Estimates for ideal, clean interfaces

PtSi (100)/MoSi₂ (001) junction | surrogate r2SCAN+rVV10 | ideal work of separation (W_sep): 3.26 J m-2
AuZn (110)/cubic ZnS (100) junction | surrogate r2SCAN+rVV10 (remark: this method failed a lab check: work of separation) | ideal work of separation (W_sep): 1.08 J m-2
LuIr₂ (111)/CdZnTe₂ (001) [zincblende (100)] junction | surrogate r2SCAN+rVV10 (remark: this method failed a lab check: work of separation) | ideal work of separation (W_sep): 1.94 J m-2
Fd-3m ZrW2(100) on Fm-3m La(100) | surrogate r2SCAN+rVV10 | ideal work of separation (W_sep): 3.29 J m-2
Fm-3m Pt(110) on Cmcm AgCuS(001) | surrogate r2SCAN+rVV10 (remark: this method failed a lab check: work of separation) | ideal work of separation (W_sep): 2.8 J m-2
Pm-3m ScPt3(100) on P4/mmm Ba2Nb5O9(001) | surrogate r2SCAN+rVV10 | ideal work of separation (W_sep): 2.33 J m-2
Ti₅Si₄ (001)/V₃S (110) junction | surrogate r2SCAN+rVV10 | ideal work of separation (W_sep): 3.25 J m-2
WC (11-20)/SrP (10-10) junction | surrogate r2SCAN+rVV10 (remark: this method failed a lab check: work of separation) | ideal work of separation (W_sep): 2.22 J m-2
LaRu₂ (111)/Cr (111) junction | surrogate r2SCAN+rVV10 | ideal work of separation (W_sep): 3.36 J m-2
Fm-3m Co2FeAl(111) on Fm-3m RbBr(100) | surrogate r2SCAN+rVV10 (remark: this method failed a lab check: work of separation) | ideal work of separation (W_sep): 0.36 J m-2
TaTe₄ (100)/K₂SnCl₆ (110) junction | surrogate r2SCAN+rVV10 (remark: this method failed a lab check: work of separation) | ideal work of separation (W_sep): 0.18 J m-2
LiC (101)/YF₃ (101) junction | surrogate r2SCAN+rVV10 | ideal work of separation (W_sep): 0.48 J m-2
Ca(111) on B-ended MgB2(0001) (aluminium diboride structure) | surrogate r2SCAN+rVV10 (remark: this method has passed no lab check, and failed one on pairs that react) | separation work: 3.53 J m-2
FePt (001)/Ba₂ZrS₄ (001) junction | surrogate r2SCAN+rVV10 (remark: this method failed a lab check: work of separation) | ideal work of separation (W_sep): 1.48 J m-2
P63/mmc Re(10-10) on P4/mbm YB4(100) | surrogate r2SCAN+rVV10 | ideal work of separation (W_sep): 3.14 J m-2
TaNi₂ (110)/CdTe (111)A junction | surrogate r2SCAN+rVV10 (remark: this method failed a lab check: work of separation) | ideal work of separation (W_sep): 1.67 J m-2
Fm-3m Xe(111) on P63/mmc MoS2(0001) | surrogate r2SCAN+rVV10 | ideal work of separation (W_sep): 0.15 J m-2
Ti₃Se₄ (10-10)/Hf₃Si₂ (110) junction | surrogate r2SCAN+rVV10 | ideal work of separation (W_sep): 2.86 J m-2
CuAu(101) on ZrSiO4(100) (zircon structure) | surrogate r2SCAN+rVV10 (remark: this method failed a lab check: a work of adhesion's change between two substrates) | separation work: 0.75 J m-2
NdHg (100)/MoP₂ (111) junction | surrogate r2SCAN+rVV10 | ideal work of separation (W_sep): 2.69 J m-2
YSe (100)/Ga₂Te₅ (121) junction | surrogate r2SCAN+rVV10 (remark: this method failed a lab check: work of separation) | ideal work of separation (W_sep): 1.38 J m-2
Ag₂BaSnSe₄ (010)/MgI₂ (0001) junction | surrogate r2SCAN+rVV10 | ideal work of separation (W_sep): 0.2 J m-2
Pt₃Ge (112)/HgCdTe₂ (100) [zincblende (110)] junction | surrogate r2SCAN+rVV10 (remark: this method failed a lab check: work of separation) | ideal work of separation (W_sep): 1.45 J m-2
Ba₂SnO₄ (001)/Sr₂Ge (001) junction | surrogate r2SCAN+rVV10 | ideal work of separation (W_sep): 0.84 J m-2